These calculated values have been blurred a little, so none is exact

With approximate HSE06, we obtain for sulfur at an oxygen site in beta-Ga2O3 in C2/m (remark: S_O(+4) may not be converged; the host may rearrange around S_O(+4)) a thermodynamic charge transition level (+4/+2) from the valence band of 1.19 eV.